Formula, Space group, Functional, Predicted band gap [eV]
Cd4FeSn2BTe9, P21/c, ML-r2SCAN+rVV10, 0.47